Estimates, from a fitted model

# ML-estimated energy gap [electronvolts]; ML-estimated Debye temperature Θ_D [K]; ML-estimated bulk modulus [GPa]; ML-estimated ΔH_f [eV per atom]; ML-estimated melting point [K]
Mg3Te2Se is 3.41, 214, 43.6, -1.21, 1490
Br9 Cl12 Cs6 In3 Nd2 is 3.92, 140, 15.8, -1.98, 870
Co1 Fe1 Sb6 is 0.16, 282, 88, -0.12, 990
Pr0.01Ca0.99MnO3 is 1.48, 632, 178, -2.58, 1982
RbIn5Se5.4S0.6 is 1.63, 166, 25.2, -0.74, 1025
Na2ZnGe1.88As0.12S6 is 2.96, 251, 28.1, -0.83, 914
Si0.42SePb0.58 is 1.04, 162, 37.2, -0.46, 990
Ba4RuO6 is 0.98, 291, 91, -2.55, 1792
K1 La2 O6 Ta1 is 4.62, 338, 88, -3.34, 2204
CuGa0.23As0.77Se2 is 1.10, 226, 47.6, -0.27, 829
As1 Cd2 In1 O6 is 3.18, 366, 128, -1.61, 1559
NaFe(SeO3)2 is 2.57, 325, 43.5, -1.34, 920
BaAl0.2Ga1.8SnSe6 is 2.15, 200, 33.9, -1.03, 1144
Cd0.94Mg0.06O is 2.67, 331, 138, -1.41, 1578
TlLaSe1.96Te0.04 is 1.81, 169, 35.6, -1.56, 1453
K1.98Cs0.02PtI6 is 1.35, 114, 14.9, -0.85, 724
F5 Pd1 Sr1 (#15) is 2.35, 275, 42.0, -2.62, 948
Co1 Gd3 In1 S7 is 1.62, 266, 64, -1.69, 1590
K2SnI0.74Cl5.26 (Fm-3m) is 2.84, 158, 13.5, -1.58, 717
Ag3 Na1 Te2 is 0.75, 142, 36.5, -0.36, 1004
Hg1 Li2 Si1 Te4 is 1.17, 162, 30.4, -0.53, 871
Mn0.6Sn0.4O2 is 1.77, 600, 199, -1.86, 1707
Gd1.87Sc2.13S6 is 2.05, 322, 82, -2.27, 1761
YV0.95Ti0.05O4 is 3.65, 476, 134, -3.20, 2061
Cu3 Hf1 Li1 S4 is 2.62, 271, 58, -0.98, 1346
Cd0.9Co0.1F2 is 5.61, 319, 98, -2.40, 1233
La3InS5.9Te0.1 is 1.89, 278, 70, -2.01, 1648
RbFeSO (P4/nmm) is 1.54, 253, 36.2, -1.37, 1170
YbMg2Bi1.5Pt0.5 (#164) is 0.13, 197, 48.2, -0.72, 1278
Be3 P2 is 1.56, 751, 98, -0.49, 1981
Ge1 Li1 S4 Y1 is 3.03, 306, 46.0, -1.42, 1243
Eu0.95Nb0.05Ga2Se4 is 2.13, 208, 35.8, -1.23, 1280